ML estimates for known or invented materials (not calculations)

formula & symmetry & method & predicted direct gap E_g,dir with spin-orbit coupling included [eV] \\
\hline
K₂PbO₂ & P-1, #2 & ML-DFT-HSE06 & 2.90 \\
C₂₄H₁₈Cu₂I₂N₄O₃ & C2, #5 & ML-DFT-HSE06 & 2.27 \\
RbAuF₄ & C2/c, #15 & ML-DFT-HSE06 & 4.61 \\
RbNaHg₂H₆ & R-3, #148 & ML-DFT-HSE06 & 3.34 \\
CuSnAsS₃ & P2₁/m, #11 & ML-DFT-HSE06 & 1.28 \\
Cs₃Sn₂I₅Cl₂ & I4/mmm, #139 & ML-DFT-HSE06 & 1.02 \\
Rb₃Ir₂H₉ & P6₃/mmc, #194 & ML-DFT-HSE06 & 3.54 \\
CsTaO₃ & R-3, #148 & ML-DFT-r2SCAN & 4.81 \\